Machine-learned estimates follow: all values approximate what the named method would give, and none is a calculation or measurement. Some random noise has been added.

Note that the ML-r2SCAN dopant segregation energy for an interface between Ni3B and Si(110) containing an extra H atom between lattice sites (remark: an idealized interface) is -1.33 eV.
What does ML-r2SCAN+rVV10 give for the relaxed work of separation of Mg-ended KMgF3(001) (cubic perovskite structure) covered first with a sheet density of 5.1e14 Al atoms per cm² and then with Ni(001) (remark: this method failed a lab check: a work of adhesion's change between two substrates)? about 0.80 J/m².
Note that the ML-r2SCAN+rVV10 work of separation (relaxed, with the impurity staying on whichever surface gives the lower energy) for TiN(001) on B-ended CuAl2-type Ta2B(001) with H at 0.44 monolayer coverage where the two meet (remark: this method has passed no lab check, and failed one on pairs that react) is 1.58 J/m2.
Question: For a vacant site bordered by one P and two Ga in substitutional positions in germanium, what is the vacancy-dopant cluster binding energy (amount by which the neutral cluster lies below all its isolated neutral parts) in ML-HSE06? Answer: 2.62 eV.
According to ML-r2SCAN, the segregation energy (minimum dopant energy over interface sites minus its energy within the semiconductor) for vanadium at an interstitial site located at the Si(001)/Cr boundary (remark: an idealized interface) equals -2.4 eV.
If ML-HSE06 is used for a single F interstitial held at the Sb4V cluster in germanium (remark: all defects neutral), the resulting incremental interstitial binding energy is 0.68 eV.
